# Values estimated by a neural network for possibly hypothetical materials (not simulated directly)

[ML-r²SCAN] cubic Sc4Ag3In in Im-3m: estimated electronic band gap = 0.0 eV
[ML-r²SCAN] orthorhombic DyIn7Al5 in Imm2 (remark: 4f levels left out): estimated electronic band gap = 0.0 eV